# Learned estimates of DFT results for materials that may not exist

According to ML-DFT-r2SCAN, niobium oxide phosphate (P-4m2) has an ε(0) of 12.7.
At the ML-r2SCAN+rVV10 level, BSiO4 (I-4) shows an ε(0) of 4.25.
At the ML-DFT-HSE06 level, Ca2Mg2(CF2)F2 (Pnma) shows an ε(0) of 11.3.
According to ML-r2SCAN+U, with HSE06's ε∞, Mg3Fe2O5 (P-1) has an ε(0) of 12.3.
According to ML-DFT-r2SCAN, Ag3NbO4 (C2/c) has an ε(0) of 13.4.
According to ML-DFT-r2SCAN, Zn3BeS4 (I-42m) has an ε(0) of 8.5.
According to ML-DFT-r2SCAN, Ca2Zr2O5Cl2 (I4/mmm) has an ε(0) of 16.1.
At the ML-DFT-r2SCAN level, HfTi3O8 (I-42m) shows an ε(0) of 70.
According to ML-r2SCAN and r2SCAN+rVV10, AgGa3P2Se2 (P-4m2) has an ε(0) of 10.8.
According to ML-DFT-r2SCAN, AgPO3 (P213) has an ε(0) of 7.1.
At the ML-r2SCAN+U and HSE06 level, GeCrTeO6 (P-4) shows an ε(0) of 12.2.
At the ML-r2SCAN and r2SCAN+rVV10 level, Tl3MgF7 (P1) shows an ε(0) of 16.4.